Surrogate-model predictions

[ML-r2SCAN+rVV10] P63/mcm Y5Ge3(10-10) on Imma BaAg2(112): W_sep = 1.63 J m⁻²